Predictions of a model fitted to DFT (not first-principles results)

Within ML-r2SCAN meta-GGA, Ca₂Zn₃AuAs₄ (P1̄) is found to have a stiffness coefficient c12 of 43 GPa.
V₅Te₄ (C2/m) was studied in ML-r2SCAN meta-GGA, where its stiffness coefficient c12 equals 22 GPa.
Within ML-r2SCAN meta-GGA, RhPt₅Si (P4/mmm) is found to have a stiffness coefficient c12 of 226 GPa.
Within ML-r2SCAN meta-GGA, Nb₇La₃ (P6₃mc) is found to have a stiffness coefficient c12 of 77 GPa.
MgNiSiO4 (Pnma) was studied in ML-r2SCAN+U, where its stiffness coefficient c12 equals 85 GPa.
Sc₃RhZn₂ (Cmmm) was studied in ML-r2SCAN meta-GGA, where its stiffness coefficient c12 equals 50 GPa.
Within ML-r2SCAN meta-GGA, Y₂PdAs₂ (P6₃/mmc) is found to have a stiffness coefficient c12 of 91 GPa.
Sr₄Ca₂Mo₃Pd₂Au (P2₁/m) was studied in ML-r2SCAN meta-GGA, where its stiffness coefficient c12 equals 29 GPa.
Within ML-r2SCAN meta-GGA, Ba4Ru3O10 (Cmce) is found to have a stiffness coefficient c12 of 73 GPa.
Within ML-r2SCAN meta-GGA, Ca₅Pt (C2/m) is found to have a stiffness coefficient c12 of 15 GPa.
Within ML-r2SCAN meta-GGA, Ca₃V₃Cu₈S₁₅ (I4̄) is found to have a stiffness coefficient c12 of 41 GPa.
SnAl₅ (P1) was studied in ML-r2SCAN meta-GGA, where its stiffness coefficient c12 equals 59 GPa.
Ta10NbFe2Rh3 (Cm) was studied in ML-r2SCAN meta-GGA, where its stiffness coefficient c12 equals 152 GPa.
Ti₂Mg₁₇ (R3̄m) was studied in ML-r2SCAN meta-GGA, where its stiffness coefficient c12 equals 25 GPa.
Within ML-r2SCAN meta-GGA, MgZn₄Al (F4̄3m) is found to have a stiffness coefficient c12 of 70 GPa.
Within ML-r2SCAN meta-GGA, Co2Ni4Ag (P-1) is found to have a stiffness coefficient c12 of 134 GPa.
Within ML-r2SCAN meta-GGA, RhBi₂Cr₃ (P4/mmm) is found to have a stiffness coefficient c12 of 47 GPa.
Ba₂AlS₄ (P1̄) was studied in ML-r2SCAN+rVV10, where its stiffness coefficient c12 equals 25 GPa.
Sc₃Ru₄In (R3̄m) was studied in ML-r2SCAN meta-GGA, where its stiffness coefficient c12 equals 121 GPa.
BaSr2HfO5 (Immm) was studied in ML-r2SCAN meta-GGA, where its stiffness coefficient c12 equals 39 GPa.
MgAs4ZnAl2 (R-3m) was studied in ML-r2SCAN meta-GGA, where its stiffness coefficient c12 equals 52 GPa.
Within ML-r2SCAN meta-GGA, Y₂Al₂Ge₂C (I4/mmm) is found to have a stiffness coefficient c12 of 66 GPa.
Sn₈H₂₀Br₂CoO₆ (P1̄) was studied in ML-r2SCAN+rVV10, where its stiffness coefficient c12 equals 9 GPa.
MnP₂S₇ (Fddd) was studied in ML-r2SCAN+rVV10, where its stiffness coefficient c12 equals 11 GPa.